ML estimates for possibly hypothetical materials:

NpAs2O6Co2 in C2/m by ML-r²SCAN+rVV10 -> ΔE<sub>f</sub> -1.76 eV per atom
a-SiO<sub>2</sub>/beryllium oxide/a-HfO<sub>2</sub> heterostructure with an interlayer cation sheet density of 10.9×10¹⁴ cm⁻² by ML-r²SCAN (remark: a learned potential made the glass; this method failed a lab check; the HfO2 is largely crystalline) -> V<sub>th</sub> shift 0.054 V
Na<sub>3</sub>Li<sub>3</sub>Al<sub>4</sub>O<sub>9</sub> in Cm by ML-HSE -> ε<sub>inf</sub> 2.50
34.2Ta<sub>2</sub>O<sub>5</sub>·49.7SiO<sub>2</sub>·16.1MgO glass by ML-r²SCAN (remark: a learned potential made the glass) -> formation energy -2.94 eV per atom
Na2CuHfO4 in P-1 by ML-r²SCAN+U, with HSE06's ε∞ -> ε<sub>s</sub> 13.6
Ba<sub>3</sub>P<sub>14</sub> in P2<sub>1</sub>/c by ML-r²SCAN -> CBM effective mass 1.36 m_0
Bi<sub>2</sub>O<sub>2</sub>(SO<sub>4</sub>) in C2/c by ML-r²SCAN -> effective mass of holes 1.65 m_0
GaAgSnO<sub>3</sub> in R-3m by ML-r²SCANh -> ε<sub>s</sub> 12.3
GaAs/GaAs<sub>1−x</sub>P<sub>x</sub> (x = 0.6875), (110) orientation, at the in-plane lattice constant of GaAs by ML-HSE06 + SOC (remark: this method failed a lab check) -> barrier height for holes going from GaAs to GaAs<sub>0.3125</sub>P<sub>0.6875</sub> 0.21 eV
(10-14)-oriented LaGa(BO<sub>3</sub>)<sub>2</sub> surface in R-3 by ML-RPBE -> hydrogen adsorption energy calculated with the RPBE functional 1.01 eV
Ti<sub>6</sub>ScSn<sub>2</sub> in P-62m by ML-r²SCAN -> ΔE<sub>f</sub> -0.27 eV per atom
In<sub>x</sub>Al<sub>1−x</sub>As (x = 0.25)/AlAs, (001) orientation, at the in-plane lattice constant of In<sub>0.2</sub>Ga<sub>0.8</sub>As by ML-HSE06 + SOC (remark: this method failed a lab check) -> barrier height for electrons going from In<sub>0.25</sub>Al<sub>0.75</sub>As to AlAs -0.19 eV
Au4Ni in I4/m by ML-r²SCAN -> ΔE<sub>f</sub> 0.08 eV per atom
film of Pb(001) on WO<sub>3</sub>(001) (monoclinic tungsten trioxide type) by ML-r²SCAN+rVV10 with HSE06 band edges -> electron barrier height 0.26 eV
CrTa on amorphous HfSiO4 by ML-r²SCAN (remark: a learned potential made the glass) -> rigid work of separation 2.09 J/m²
HgC<sub>3</sub>NH<sub>4</sub>Cl<sub>2</sub> in P-1 by ML-r²SCAN+rVV10 -> ε<sub>s</sub> 6.05